Neural-network predictions for real and hypothetical materials:

ML-r2SCAN+rVV10 gives cubic PbS(110)/orthorhombic InOF(101) (remark: this method failed a lab check) a work of separation of 0.69 J/m².
ML-r2SCAN+rVV10 gives tetragonal NbIr(101)/tetragonal Nb5Si3(100) (remark: this method failed a lab check) a work of separation of 4.33 J/m².
ML-r2SCAN+rVV10 predicts that trigonal HfTe2(0001)/tetragonal HgCdTe2(112) [zincblende (110)] (remark: this method failed a lab check) has a work of separation of 0.20 J/m².
ML-r2SCAN+rVV10 predicts that monoclinic TaSe3(10-1)/cubic Ge(100) (remark: this method failed a lab check) has a work of separation of 0.64 J/m².
ML-r2SCAN+rVV10 gives orthorhombic PtGe2(110)/tetragonal RbAgO(100), coincidence cell 2 (remark: this method failed a lab check) a work of separation of 0.78 J/m².
ML-r2SCAN+rVV10 predicts that cubic NaCl(100)/cubic Bi4Ge3O12(100), coincidence cell 2 (remark: this method failed a lab check) has a work of separation of 0.42 J/m².
ML-r2SCAN+rVV10 predicts that cubic ErMg(100)/hexagonal WSe2(0001), coincidence cell 2 (remark: this method failed a lab check) has a work of separation of 1.26 J/m².
ML-r2SCAN+rVV10 gives cubic Na(100)/orthorhombic GeS(100) (remark: this method failed a lab check) a work of separation of 0.64 J/m².
ML-r2SCAN+rVV10 predicts that hexagonal TaSi2(10-10)/hexagonal ZnO(11-20) (remark: this method failed a lab check) has a work of separation of 2.39 J/m².
ML-r2SCAN+rVV10 predicts that orthorhombic LaLuO3(001)/tetragonal Ca4Bi2O(001) (remark: this method failed a lab check) has a work of separation of 1.06 J/m².
ML-r2SCAN+rVV10 predicts that P21/c SrNb2O6(010) on C2/m Ga2O3(100) (remark: this method failed a lab check) has a work of separation of 1.19 J/m².
ML-r2SCAN+rVV10 gives tetragonal BaMoO4(112)/tetragonal GeO2(110) (remark: this method failed a lab check) a work of separation of 0.96 J/m².
ML-r2SCAN+rVV10 gives orthorhombic GdScO3(110)/orthorhombic Sr2Ge(001) (remark: this method failed a lab check) a work of separation of 1.47 J/m².
ML-r2SCAN+rVV10 gives hexagonal InGaO3(11-20)/orthorhombic NiSi(001) (remark: this method failed a lab check) a work of separation of 2.40 J/m².
ML-r2SCAN+rVV10 gives tetragonal TaO2(110)/monoclinic Lu2Si2O7(010) (remark: this method failed a lab check) a work of separation of 1.32 J/m².
ML-r2SCAN+rVV10 predicts that hexagonal PbI2(0001)/cubic BaSnO3(100) (remark: this method failed a lab check) has a work of separation of 0.32 J/m².
ML-r2SCAN+rVV10 gives R-3m LaCuO2(01-12) on P-6m2 TaN(10-11) (remark: this method failed a lab check) a work of separation of 2.88 J/m².
ML-r2SCAN+rVV10 predicts that cubic LaZn(110)/tetragonal Sr4As2O(001) (remark: this method failed a lab check) has a work of separation of 0.91 J/m².
ML-r2SCAN+rVV10 predicts that tetragonal Ba2ZnN2(101)/cubic Th(100), coincidence cell 2 (remark: this method failed a lab check) has a work of separation of 1.65 J/m².
ML-r2SCAN+rVV10 gives cubic K2Te(110)/cubic Li2S(111) (remark: this method failed a lab check) a work of separation of 0.29 J/m².
ML-r2SCAN+rVV10 predicts that tetragonal Ba4As2O(110)/rhombohedral Al2O3(0001) (remark: this method failed a lab check) has a work of separation of 1.73 J/m².
ML-r2SCAN+rVV10 predicts that rhombohedral ZnSnF6(01-12)/rhombohedral InGaZnO4(11-20) (remark: this method failed a lab check) has a work of separation of 0.57 J/m².
ML-r2SCAN+rVV10 gives cubic Fe4N(100)/tetragonal CuBSe2(101) (remark: this method failed a lab check) a work of separation of 2.29 J/m².
ML-r2SCAN+rVV10 predicts that orthorhombic MoO3(100)/cubic NaF(100) (remark: this method failed a lab check) has a work of separation of 0.21 J/m².